Estimated by a model fitted to DFT

3C-SiC (space group F-43m), S on C's site next to S on C's site | ML-HSE06 | binding energy (positive if they attract) (S_C(+2) + S_C(+2) → S_C–S_C(+4)): -1.85 eV